rhombohedral Ag₂AuSbSe₄ (R3m) | ML-r²SCAN+rVV10 | predicted band gap: 0.00 eV
CuRbF6 (R-3) | ML-DFT (r2SCAN) | predicted band gap: 1.70 eV
tetragonal Sr₂RhZnN (P4/mmm) | ML-DFT (r2SCAN) | predicted band gap: 0.00 eV
Na7In2IO10 (C2/m) | ML-DFT (r2SCAN) | predicted band gap: 2.24 eV
tetragonal Ca₃LaInO₄ (I4mm) | ML-DFT (r2SCAN) | predicted band gap: 0.00 eV
rhombohedral Sc₃Te₄ (R3m) | ML-r²SCAN+rVV10 | predicted band gap: 0.00 eV
monoclinic Cu₂Ni₂Mo₃O₁₂ (C2/c) | ML-r²SCAN+U | predicted band gap: 1.38 eV
orthorhombic Sr₂Y₃Ti₂ (Cmmm) | ML-DFT (r2SCAN) | predicted band gap: 0.00 eV
monoclinic Cs₂BeSnSe₄ (C2/c) | ML-r²SCAN+rVV10 | predicted band gap: 1.74 eV
monoclinic Na₂InOGe₄ (Cc) | ML-DFT (r2SCAN) | predicted band gap: 0.36 eV
rhombohedral BaLa₂Ru (R3̄m) | ML-DFT (r2SCAN) | predicted band gap: 0.00 eV
orthorhombic Ti₄GaC₂ (Cmcm) | ML-DFT (r2SCAN) | predicted band gap: 0.00 eV